These calculated values have been blurred a little, so none is exact

{"compound": "HfO2", "space_group": "Pca21", "system": "La substituting for Hf and a single Sr atom replacing Hf side by side", "method": "approximate HSE06", "binding energy (Fermi level at mid-gap) [eV]": -0.12}
{"compound": "wurtzite GaN", "space_group": "P63mc", "system": "As_N substitutional defect immediately neighbouring P occupying one N site", "method": "approximate HSE06", "binding energy (positive if they attract) (between neutral defects) [eV]": -0.5}
{"compound": "bixbyite In2O3", "system": "W_In-H_i pair", "method": "approximate HSE06", "binding energy (positive if they attract) (between neutral defects) [eV]": -0.59}
{"compound": "monoclinic ZrO2", "space_group": "P21/c", "system": "Nb atom occupying a Zr site beside a Hf atom occupying a Zr site", "method": "approximate HSE06", "binding energy (positive if they attract) (Hf_Zr(0) + Nb_Zr(0) → Hf_Zr–Nb_Zr(0)) [eV]": 0.31}
{"compound": "β-Si3N4", "system": "Hf-on-Si substitution paired with the Hf_Si substitutional defect at nearest-neighbour distance", "method": "approximate HSE06", "energy lowering upon pairing, Hf_Si(-1) + Hf_Si(0) → Hf_Si–Hf_Si(-1) [eV]": 0.23}
{"compound": "zinc-blende GaAs", "space_group": "F-43m", "system": "As on Ga's site next to O on As's site", "method": "approximate HSE06", "binding energy of the +1 complex [eV]": 2.02}
{"compound": "α-Al2O3", "system": "nearest-neighbor pair of the oxygen vacancy and substitutional carbon on the oxygen sublattice", "method": "approximate HSE06", "remark": "C_O–v_O(+4) may not be converged", "binding energy (positive if they attract) (C_O(+2) + v_O(+2) → C_O–v_O(+4)) [eV]": -0.02}
{"compound": "diamond cubic Si", "space_group": "Fd-3m", "system": "Te on Si's site next to a vacancy of Si", "method": "approximate HSE06", "remark": "the host may rearrange around v_Si(-2)", "fixed-charge binding energy for Te_Si(0) + v_Si(-2) → Te_Si–v_Si(-2) [eV]": 2.52}